Estimated by a model fitted to DFT

crystal	symmetry	case	functional	result
ordered Hf0.5Zr0.5O2	Pc	boron incorporated on the hafnium sublattice complexed with yttrium incorporated on the hafnium sublattice, an ordered alloy	ML-HSE06 hybrid DFT	binding energy Eb (energy released on pairing) for n-type limit, EF = Ec -0.2 eV
alpha-Al2O3	R-3c	Sr on Al's site next to a vacancy of Al	estimated HSE06 hybrid DFT	binding energy Eb (energy released on pairing) for EF = Ev + Eg/2 -0.49 eV
Si	-	aluminum substitutional complexed with a beryllium substitutional	estimated HSE06 hybrid DFT	binding energy Eb (energy released on pairing) for neutral pair from neutral constituents 0.32 eV
AlN	-	strontium incorporated on the aluminum sublattice complexed with a nitrogen vacancy	surrogate HSE06 hybrid DFT	binding energy Eb (energy released on pairing) for Sr_{Al} (q = 0) + V_{N} (q = +2) ⇌ (Sr_{Al}-V_{N}) (q = +2) 3.65 eV
ferroelectric orthorhombic HfO2	-	boron incorporated on the hafnium sublattice complexed with lanthanum incorporated on the hafnium sublattice	ML-predicted HSE06 hybrid DFT	binding energy Eb (energy released on pairing) for Fermi level at the host's own trapped hole's level 1.27 eV